ordered Mg0.5Cd0.5O (Cm, No. 8), Mg-site Al by ML-HSE06 (remark: further charges may be stable) -> (0/-) acceptor level above the valence band 3.00 eV
CrTa2Na3N6O16 (P21/c, No. 14) by ML-r2SCAN -> high-frequency dielectric constant ε∞ 3.05